GaIn4Sb5 (space group Imm2), interstitial In
functional: ML-r²SCAN with HSE06 band edges
remark: further charges may be stable
(0/+) charge transition level above the VBM: 0.38 eV

MgBeSi2P4 (space group I-4), Mg vacancy
functional: ML-DD-RSH-CAM
remark: further charges may be stable
(0/+) charge transition level above the VBM: 0.62 eV

NaCl-type NaI(100)/tetragonal SnO₂(101) interface
functional: ML-r²SCAN+rVV10 with HSE06 band edges
valence-band edge of NaI above that of SnO₂: 1.48 eV

stack with a mixed oxide of holmium (75%) and yttrium (25%) between amorphous SiO₂ and amorphous HfO₂
functional: ML-r²SCAN
remark: a learned potential made the glass; this method failed a lab check; the HfO2 is largely crystalline
threshold voltage shift: -0.352 V

Y₂CdS₄ (space group Fd3̄m, #227)
functional: ML-r²SCAN
low-frequency dielectric constant: 13.0

NbS₂Br₂ (space group C2/m, #12), (001)-oriented surface
functional: ML-r²SCAN+rVV10
ionization energy: 5.75 eV

Mn₃TeP₄ (space group Pmmm, #47)
functional: ML-r²SCAN
direction-averaged coefficient of linear thermal expansion (CLTE) at room temperature: 14.1 10⁻⁶/K

Na5InBr6 (space group C2/m)
functional: ML-r²SCAN+rVV10
hole effective mass mh*: 2.29 mₑ

ZnP₃O₉ (space group Cc, #9)
functional: ML-HSE
estimated bandgap energy: 0.19 eV

TcTl₂I₂Br₄ (space group I4/mmm, #139)
functional: ML-r²SCAN+rVV10
hole effective mass mh*: 1.41 mₑ

LaTi4Se8 (space group C2/m), (001) surface
functional: ML-RPBE
surface energy σ: 0.30 J m⁻²

amorphous Cr53Sn47 oxide
functional: ML-r²SCAN+rVV10
remark: a learned potential made the glass
elastic modulus: 72 GPa